Estimated by a model fitted to DFT

Within ML-estimated r²SCAN+rVV10, Pm-3n V3Si(100) on P-3m1 SnSe2(0001) (remark: this method failed a lab check: work of separation) is found to have an interface separation energy of 3.25 J m-2.

Pnma IrSi(101) on I4/mmm Ba2ZrO4(001) was studied in ML-estimated r²SCAN+rVV10 (remark: this method failed a lab check: work of separation), where its interface separation energy equals 1.53 J m-2.